Values estimated by a neural network for real and hypothetical materials.

ML-r2SCAN+rVV10 with HSE06 band edges run on ScSbS3 in R3m, F on S's site, in the growth that favours it most (remark: further charges may be stable) finished: defect formation energy with EF halfway between the VBM and CBM = 0.99 eV
ML-r2SCAN+U run on Ag3VF6 in P21/c finished: bulk modulus B0 = 61 GPa
ML-r2SCAN run on Zn₄IrZr₅ in #123 finished: bulk modulus B0 = 126 GPa
ML-r2SCAN+rVV10 run on ITZO glass (Zn:In:Sn = 71:15:14) (remark: a learned potential made the glass) finished: Young modulus = 103 GPa
ML-r2SCAN with HSE06's shift run on Te-Ge-O glass (cation ratio Te:Ge = 66:34) (remark: a learned potential made the glass; this method failed a lab check) finished: predicted optical band gap Eg from the Tauc plot = 3.79 eV
ML-r2SCAN+U run on CrHgRbO₄ in #62 finished: electron effective mass = 4.7 m₀
ML-r2SCAN run on ZnRh₆Mn₅ in #71 finished: plasma energy = 3.42 eV
ML-HSE06 run on RaCaTi5P6O27 in P-1 finished: electronic contribution to the dielectric constant = 3.32
ML-HSE06 run on Sn₅Ni₃Se₁₅ in #12 finished: predicted band gap = 0.13 eV
ML-HSE06 run on SrZn₃P₆Ir₂O₂₂ (101̄4) in #166, from the bulk band edges finished: ionization potential (IP) = 6.70 eV
ML-r2SCAN run on MnFe2 in Cmcm, (110) surface finished: vacuum work function = 4.03 eV
ML-r2SCAN run on La2RuAu3Sc4 in P-4m2 finished: ΔHf = -0.67 eV atom⁻¹
ML-r2SCAN+rVV10 run on thortveitite-structured Y₂Si₂O₇ (110)/Fe (110) interface (remark: this method failed a lab check) finished: interface separation energy = 1.27 J/m^2
ML-r2SCAN+rVV10 with HSE06 band edges run on Bi₂O₂S (021) (Pnnm)/CdP₂ (110) (Pna2₁), coincidence cell 3 finished: ΔEv (film relative to the substrate) = -0.88 eV
ML-r2SCAN run on KThReN4 in R3 finished: high-frequency dielectric constant ε∞ (r2SCAN) = 5.20
ML-r2SCAN run on Ta₁₃Pd₂Ca₂O₃₂ (101̄1) in #148 finished: surface energy = 1.19 J/m^2
ML-r2SCAN run on Ga₂₃ZnRu₈ in #12 finished: shear modulus G = 61 GPa
ML-r2SCAN+rVV10 run on Pd₄AgZnMgBa₈ in #166 finished: shear modulus G = 9.2 GPa
ML-r2SCAN run on amorphous SiO₂/HfO₂ gate stack with GdO_x dipole layer (remark: a learned potential made the glass; this method failed a lab check; the HfO2 is largely crystalline) finished: shift in threshold voltage = -0.446 V
ML-RPBE run on As₄V₅ (103) in #137 finished: DFT-RPBE adsorption energy E_ads of N = -0.49 eV
ML-r2SCAN run on Ti5Rh6Ge in P2/m finished: shear modulus G = 75 GPa
ML-HSE06 run on aluminum scandium silicon strontium oxide glass (Al₀.₅₃Sc₀.₂₄Si₀.₁₅Sr₀.₀₈O₁.₅₃₅) (remark: a learned potential made the glass) finished: predicted gap with tail states = 5.45 eV
ML-r2SCAN run on WTiMgO₆ in #143 (remark: without LO-TO splitting) finished: highest-frequency Γ mode without LO–TO splitting = 857 cm-1
ML-r2SCAN+rVV10 run on monolayer GaTe on HfSiS finished: unrelaxed work of separation W_sep = 0.29 J/m^2
ML-PBEsol + SOC run on Ru₄PdVCa₄ in #1 finished: intrinsic resistivity at 300 K = 56 μΩ·cm
ML-r2SCAN, quasi-harmonic to first order run on Pd₇ZnAs₂ in #139 finished: average linear CTE at room temperature (r2SCAN) = 13.1 ppm/°C
ML-r2SCAN+rVV10 with HSE06 band edges run on I4/mcm CuAl2(101) on I4/mmm Ba2ZnN2(001) (remark: this method failed a lab check) finished: electron Schottky barrier = 0.65 eV
ML-r2SCAN run on Ga₂PtZr₆ in #189, neutral V(Ga), Ga-rich conditions finished: defect formation enthalpy ΔHf = 3.20 eV
ML-r2SCAN run on CoTaTe in #216 finished: shear modulus G = 78 GPa
ML-r2SCAN+U run on ZrNiO₃ in #63 finished: αV/3 at room temperature = 8.5 ppm/°C
ML-r2SCAN with HSE06 band edges run on PdCoO₂ on top of Si (110), with In segregation (remark: this method failed a lab check) finished: electron Schottky barrier = 0.28 eV
ML-r2SCAN run on Os3Ti on amorphous SiO2 (remark: a learned potential made the glass) finished: unrelaxed work of separation = 1.71 J/m^2